Machine-learning estimates, not calculations

According to surrogate r2SCAN+rVV10, Im-3m Li(110) on Pm-3m Fe4N(111) has an ideal work of separation (W_sep) of 2.34 J m-2.
At the surrogate r2SCAN+rVV10 level, Pm-3m YAg(110) on Cmcm MgTi2O5(001) (remark: this method failed a lab check: work of separation) shows an ideal work of separation (W_sep) of 2.25 J m-2.
At the surrogate r2SCAN+rVV10 level, Fm-3m NbN(100) on F-43m Li2AgSb(100) (remark: this method failed a lab check: work of separation) shows an ideal work of separation (W_sep) of 1.05 J m-2.
At the surrogate r2SCAN+rVV10 level, P63/mmc PtSn(10-11) on Fm-3m Li3Sb(111) (remark: this method failed a lab check: work of separation) shows an ideal work of separation (W_sep) of 1.67 J m-2.
According to surrogate r2SCAN+rVV10, Fm-3m K2Pt(110) on F-43m ZnS(110) has an ideal work of separation (W_sep) of 0.82 J m-2.
At the surrogate r2SCAN+rVV10 level, SnO(001) [P4/nmm] grown on ZnGa2Se4(100) [I-4] shows an ideal work of separation (W_sep) of 0.25 J m-2.
According to surrogate r2SCAN+rVV10, InBi(001) [P4/nmm] grown on Na2PtO2(001) [Immm] (remark: this method failed a lab check: work of separation) has an ideal work of separation (W_sep) of 0.41 J m-2.
According to surrogate r2SCAN+rVV10, In(110) [I4/mmm] grown on ThP(100) [Fm-3m] has an ideal work of separation (W_sep) of 1.12 J m-2.
At the surrogate r2SCAN+rVV10 level, Cu(111) [Fm-3m] grown on BaSnF6(01-12) [R-3] (remark: this method failed a lab check: work of separation) shows an ideal work of separation (W_sep) of 0.44 J m-2.
According to surrogate r2SCAN+rVV10, LaCd(110) [Pm-3m] grown on TiO(20-1) [C2/m] has an ideal work of separation (W_sep) of 1.77 J m-2.
According to surrogate r2SCAN+rVV10, Cu(100) [Fm-3m] grown on AlTi4N3(0001) [P63/mmc] has an ideal work of separation (W_sep) of 4.56 J m-2.
According to surrogate r2SCAN+rVV10, Fd-3m PrMg2(100) on P63/mmc Ho(0001) has an ideal work of separation (W_sep) of 2.25 J m-2.
According to surrogate r2SCAN+rVV10, CuGaSe2(110) [I-42d] grown on LaAlO3(10-14) [R-3c] has an ideal work of separation (W_sep) of 0.86 J m-2.
According to surrogate r2SCAN+rVV10, ThTe(111) [Pm-3m] grown on FeCo(110) [Pm-3m] has an ideal work of separation (W_sep) of 2.97 J m-2.
According to surrogate r2SCAN+rVV10, P4/mmm BaNb4O6(001) on Fm-3m Rh2P(100) has an ideal work of separation (W_sep) of 2.39 J m-2.
According to surrogate r2SCAN+rVV10, Cu3Al(100) [Pmmn] grown on TiTe2(0001) [P-3m1] has an ideal work of separation (W_sep) of 0.87 J m-2.
According to surrogate r2SCAN+rVV10, TbTe(100) [Fm-3m] grown on Y5Si3(10-10) [P63/mcm] has an ideal work of separation (W_sep) of 1.44 J m-2.
According to surrogate r2SCAN+rVV10, BiTi8O7(010) [Cmmm] grown on LaCuO2(01-12) [R-3m] (remark: this method failed a lab check: work of separation) has an ideal work of separation (W_sep) of 1.26 J m-2.
According to surrogate r2SCAN+rVV10, CoSn(20-21) [P6/mmm] grown on MgSiN2(100) [Pna21] (remark: this method failed a lab check: work of separation) has an ideal work of separation (W_sep) of 1.44 J m-2.
According to surrogate r2SCAN+rVV10, I4/mcm Zr2Ni(110) on Fm-3m Na2Te(111) (remark: this method failed a lab check: work of separation) has an ideal work of separation (W_sep) of 1.22 J m-2.
At the surrogate r2SCAN+rVV10 level, Im-3m Mo(111) on P63/mmc K3Sb(0001) (remark: this method failed a lab check: work of separation) shows an ideal work of separation (W_sep) of 1 J m-2.
At the surrogate r2SCAN+rVV10 level, TaNi3(010) [Pmmn] grown on Nb4N5(001) [I4/m] shows an ideal work of separation (W_sep) of 4.23 J m-2.
According to surrogate r2SCAN+rVV10, RbTmS2(10-14) [R-3m] grown on GeO2(100) [P42/mnm] has an ideal work of separation (W_sep) of 0.66 J m-2.
According to surrogate r2SCAN+rVV10, IrSi(011) covered by Rh(001) (remark: this method has passed no lab check, and failed one on pairs that react) has a separation work of 4.23 J m-2.
At the surrogate r2SCAN+rVV10 level, P63/mmc WB2(0001) on Fddd TiGe2(010) shows an ideal work of separation (W_sep) of 4.17 J m-2.
At the surrogate r2SCAN+rVV10 level, MoC(10-10) [P-6m2] grown on MnPt(110) [P4/mmm] shows an ideal work of separation (W_sep) of 3.88 J m-2.
According to surrogate r2SCAN+rVV10, Pd(110) [Fm-3m] grown on BaCu4S3(010) [Cmcm] (remark: this method failed a lab check: work of separation) has an ideal work of separation (W_sep) of 1.91 J m-2.
According to surrogate r2SCAN+rVV10, PbWO4(101) covered by Ta(110) (remark: this method failed a lab check: a work of adhesion's change between two substrates) has a separation work of 1.15 J m-2.
According to surrogate r2SCAN+rVV10, YIr2(110) [Fd-3m] grown on CoPt(101) [P4/mmm] has an ideal work of separation (W_sep) of 3.58 J m-2.
According to surrogate r2SCAN+rVV10, LiO(11-20) [P63/mmc] grown on K2Se(110) [Fm-3m] has an ideal work of separation (W_sep) of 0.92 J m-2.
At the surrogate r2SCAN+rVV10 level, P63/mmc Ti2GaC(0001) on R-3c LaCuO3(11-20) shows an ideal work of separation (W_sep) of 7.5 J m-2.
At the surrogate r2SCAN+rVV10 level, Co2B(110) [I4/mcm] grown on ZrO2(100) [P42/nmc] (remark: this method failed a lab check: work of separation) shows an ideal work of separation (W_sep) of 2.21 J m-2.